{"compound": "NbAs(001) (I4₁md) on top of AgInS₂(101) (I4̄2d)", "method": "ML-r2SCAN+rVV10", "remark": "this method failed a lab check", "ideal work of separation [J/m^2]": 2.76}